## In0.625Ga0.375As0.0625P0.9375/GaP0.875Sb0.125 on Cd0.125Mg0.875S0.9375Se0.0625(001)
ML-HSE06 + spin-orbit coupling results
remark: this method failed a lab check
electron barrier from the first layer into the second: 0.16 eV

## InxAl1−xSb (x = 0.375)/Al0.5Ga0.5As0.0625Sb0.9375 heterojunction, (110) orientation, at the in-plane lattice constant of InAs
ML-HSE06 + spin-orbit coupling results
remark: this method failed a lab check
electron barrier from the first layer into the second: 0.02 eV

## In0.125Ga0.875As/InP on GaSb(110)
ML-HSE06 + spin-orbit coupling results
remark: this method failed a lab check
electron barrier from the first layer into the second: 0.39 eV

## AlxGa1−xSb (x = 0.1875)/MgSe heterojunction, (001) orientation, at the in-plane lattice constant of In0.25Al0.75As
ML-HSE06 + spin-orbit coupling results
remark: this method failed a lab check
electron barrier from the first layer into the second: 0.02 eV

## In0.1875Ga0.8125N/Mg0.1875Zn0.8125O on Al0.0625Ga0.9375N(10−10)
ML-HSE06 + spin-orbit coupling results
remark: this method failed a lab check
electron barrier from the first layer into the second: 0.36 eV

## Si0.53125Ge0.4375Sn0.03125/AlxGa1−xP (x = 0.125) heterojunction, (001) orientation, at the in-plane lattice constant of GaAs
ML-HSE06 + spin-orbit coupling results
remark: this method failed a lab check
electron barrier from the first layer into the second: 0.16 eV

## In0.4375Ga0.5625As0.25P0.75/InAs1−xPx (x = 0.75) heterojunction, (001) orientation, at the in-plane lattice constant of In0.25Al0.75As
ML-HSE06 + spin-orbit coupling results
remark: this method failed a lab check
electron barrier from the first layer into the second: -0.27 eV

## InxGa1−xAs (x = 0.3125)/MgS1−xSex (x = 0.125) heterojunction, (001) orientation, at the in-plane lattice constant of GaAs
ML-HSE06 + spin-orbit coupling results
remark: this method failed a lab check
electron barrier from the first layer into the second: 0.83 eV

## Al0.4375Ga0.5625As/In0.375Al0.625As on In0.5Al0.5As(001)
ML-HSE06 + spin-orbit coupling results
remark: this method failed a lab check
electron barrier from the first layer into the second: 0.04 eV

## AlxGa1−xN (x = 0.75)/InxAl1−xN (x = 0.25) heterojunction, (0001) orientation, at the in-plane lattice constant of Cd0.1875Zn0.8125O
ML-HSE06 + spin-orbit coupling results
remark: this method failed a lab check
electron barrier from the first layer into the second: -0.63 eV

## In0.125Al0.25Ga0.625Sb/Zn0.1875Mg0.8125Se0.5Te0.5 heterojunction, (001) orientation, at the in-plane lattice constant of InP0.75Sb0.25
ML-HSE06 + spin-orbit coupling results
remark: this method failed a lab check
electron barrier from the first layer into the second: 0.14 eV

## In0.5Ga0.5As0.8125P0.1875/GaAs1−xSbx (x = 0.25) heterojunction, (001) orientation, at the in-plane lattice constant of AlAs0.375Sb0.625
ML-HSE06 + spin-orbit coupling results
remark: this method failed a lab check
electron barrier from the first layer into the second: 0.13 eV

## Si1−xGex (x = 0.5625)/Ge1−xSnx (x = 0.09375) heterojunction, (001) orientation, at the in-plane lattice constant of Si0.375Ge0.625
ML-HSE06 + spin-orbit coupling results
remark: this method failed a lab check
electron barrier from the first layer into the second: 0.13 eV

## InxGa1−xAs (x = 0.4375)/Zn0.1875Cd0.3125Mg0.5S heterojunction, (110) orientation, at the in-plane lattice constant of Ge
ML-HSE06 + spin-orbit coupling results
remark: this method failed a lab check
electron barrier from the first layer into the second: 0.36 eV

## Al0.6875Ga0.3125P0.25Sb0.75/ZnSe heterojunction, (001) orientation, at the in-plane lattice constant of InP
ML-HSE06 + spin-orbit coupling results
remark: this method failed a lab check
electron barrier from the first layer into the second: -0.45 eV

## InxGa1−xAs (x = 0.4375)/GaAs1−xPx (x = 0.625) heterojunction, (001) orientation, at the in-plane lattice constant of In0.6875Al0.3125As
ML-HSE06 + spin-orbit coupling results
remark: this method failed a lab check
electron barrier from the first layer into the second: 0.40 eV

## CdSe/Cd0.3125Mg0.6875Se0.875Te0.125 heterojunction, (001) orientation, at the in-plane lattice constant of GaSb
ML-HSE06 + spin-orbit coupling results
remark: this method failed a lab check
electron barrier from the first layer into the second: 0.82 eV

## Si0.71875Ge0.28125/Si0.5Ge0.5 on Si(110)
ML-HSE06 + spin-orbit coupling results
remark: this method failed a lab check
electron barrier from the first layer into the second: 0.05 eV

## Zn0.5625Mg0.4375S0.8125Se0.1875/Si0.71875Ge0.1875Sn0.09375 heterojunction, (001) orientation, at the in-plane lattice constant of Ge
ML-HSE06 + spin-orbit coupling results
remark: this method failed a lab check
electron barrier from the first layer into the second: -0.39 eV

## InAs1−xPx (x = 0.8125)/Al0.1875Ga0.8125As0.6875Sb0.3125 heterojunction, (110) orientation, at the in-plane lattice constant of GaSb
ML-HSE06 + spin-orbit coupling results
remark: this method failed a lab check
electron barrier from the first layer into the second: 0.06 eV

## Mg0.3125Cd0.125Zn0.5625O/Al0.5Ga0.5N on Mg0.125Zn0.875O(0001)
ML-HSE06 + spin-orbit coupling results
remark: this method failed a lab check
electron barrier from the first layer into the second: 0.80 eV

## In0.1875Al0.375Ga0.4375As/CdS1−xSex (x = 0.3125) heterojunction, (001) orientation, at the in-plane lattice constant of InP
ML-HSE06 + spin-orbit coupling results
remark: this method failed a lab check
electron barrier from the first layer into the second: -0.54 eV

## GaAs/In0.4375Al0.25Ga0.3125P on AlAs0.75Sb0.25(001)
ML-HSE06 + spin-orbit coupling results
remark: this method failed a lab check
electron barrier from the first layer into the second: 0.38 eV

## In0.875Ga0.125As/In0.8125Al0.1875As on InSb(110)
ML-HSE06 + spin-orbit coupling results
remark: this method failed a lab check
electron barrier from the first layer into the second: 0.23 eV

## In0.75Ga0.25As0.5625P0.4375/In0.375Al0.625As0.6875Sb0.3125 heterojunction, (001) orientation, at the in-plane lattice constant of InP
ML-HSE06 + spin-orbit coupling results
remark: this method failed a lab check
electron barrier from the first layer into the second: 0.71 eV

## AlSb/HgxCd1−xS (x = 0.0625) heterojunction, (110) orientation, at the in-plane lattice constant of GaSb
ML-HSE06 + spin-orbit coupling results
remark: this method failed a lab check
electron barrier from the first layer into the second: -1.33 eV

## InP/AlxGa1−xAs (x = 0.875) heterojunction, (001) orientation, at the in-plane lattice constant of In0.375Al0.625As
ML-HSE06 + spin-orbit coupling results
remark: this method failed a lab check
electron barrier from the first layer into the second: 0.36 eV

## InxAl1−xAs (x = 0.125)/InxGa1−xP (x = 0.6875) heterojunction, (001) orientation, at the in-plane lattice constant of GaAs
ML-HSE06 + spin-orbit coupling results
remark: this method failed a lab check
electron barrier from the first layer into the second: -0.20 eV

## In0.625Ga0.375As0.1875P0.8125/CdS0.5625Te0.4375 on InP(001)
ML-HSE06 + spin-orbit coupling results
remark: this method failed a lab check
electron barrier from the first layer into the second: -0.06 eV

## In0.0625Ga0.9375N/Al0.125Ga0.875N on AlN(0001)
ML-HSE06 + spin-orbit coupling results
remark: this method failed a lab check
electron barrier from the first layer into the second: 0.36 eV

## HgSe/Hg0.6875Zn0.25Cd0.0625Se heterojunction, (001) orientation, at the in-plane lattice constant of ZnTe
ML-HSE06 + spin-orbit coupling results
remark: this method failed a lab check
electron barrier from the first layer into the second: 0.18 eV

## InP/In0.1875Ga0.8125As on Si0.75Ge0.25(110)
ML-HSE06 + spin-orbit coupling results
remark: this method failed a lab check
electron barrier from the first layer into the second: 0.15 eV